Machine-learning estimates, not calculations

Compound & Theory & Remark & Work of separation [J/m^2] \\
\hline
R$\bar{3}$m PdCoO$_{2}$(01$\bar{1}$2) on top of R$\bar{3}$m RbTmO$_{2}$(10$\bar{1}$4) & estimated r²SCAN+rVV10 & this method failed a lab check: work of separation & 1.1 \\